These calculated values have been blurred a little, so none is exact

We ran approximate hybrid DFT (HSE06) on a defect pair of a substitutional N impurity at the O site and F in an interstitial position in c-In2O3 (remark: N_O–F_i(0) can rearrange into a lower defect; the host may rearrange around N_O–F_i(0); N_O–F_i can rearrange into a lower defect) and found that its trap level Et − Ev (0/-) is 2.08 eV. When a defect pair of a substitutional Al impurity at the Hf site and a substitutional Sr impurity at the Hf site in monoclinic HfO2 is calculated with approximate hybrid DFT (HSE06) (remark: the host may rearrange around Al_Hf–Sr_Hf(-1)), the trap level Et − Ev (-/3-) is 2.45 eV.